Machine-learning estimates, not calculations

According to surrogate HSE06, the nearest-neighbour configuration of an extra Si atom between lattice sites and the S-on-O substitution in α-quartz SiO2 (remark: shallow levels aren't counted) has a 0/-1 charge-state transition energy above the VBM of 6.29 eV.